compound	symmetry	case	theory	remark	result
CaAgCu4	#191	(0001)-oriented surface	ML-r2SCAN meta-GGA	-	work function Φ 3.07 eV
cubic AlSb(100)/tetragonal Ba2CaWO6(110)	-	-	ML-r2SCAN+rVV10 with HSE06 band edges	-	ΔEv (AlSb relative to Ba2CaWO6) 3.59 eV
fcc Au(111) on orthorhombic Cu2GeTe3(101)	-	-	ML-r2SCAN+rVV10	this method failed a lab check	work of separation (WoS) 1.24 J/m2
hexagonal Si3N4(11-20) on tetragonal SnO2(100)	-	-	ML-r2SCAN+rVV10	this method failed a lab check	work of separation (WoS) 2.37 J/m2
V2NiSi	P4/mmm	(100) surface	ML-DFT (PBEsol)	-	work function Φ 4.36 eV
Ta3Mo	Immm	(101) surface	ML-r2SCAN meta-GGA	-	surface formation energy 3.03 J/m2
Im-3m Mo(110) on Pnma SrH2(100), fit 2	-	-	ML-r2SCAN+rVV10	this method failed a lab check	work of separation (WoS) 1.99 J/m2
ZrAg on AlGaAs2(110)	-	-	ML-r2SCAN meta-GGA	-	areal energy density of the interface -0.29 J/m2
rutile RuO2(110) on monoclinic CuAl(11-2)	-	-	ML-r2SCAN+rVV10	this method failed a lab check	work of separation (WoS) 3.00 J/m2
1L PtS2/Ti2CCl2 interface	-	-	ML-r2SCAN+rVV10 with HSE06 band edges	this method failed a lab check	n-SBH 0.49 eV
Y3Zr3Co18B6Ru2	#115	(001)-oriented surface	ML-RPBE	-	Ead of H using RPBE -0.67 eV
PuZn6	#166	(01-18)-oriented surface	ML-r2SCAN meta-GGA	-	work function Φ 3.85 eV